Formula  Space group  Case  Functional  Remark  E_CBM - E(+/0) [eV]
lithium strontium phosphide (Li₄SrP₂)  R3̄m  La atom occupying a Sr lattice site  ML-r2SCAN with HSE06 band edges  further charges may be stable  0.0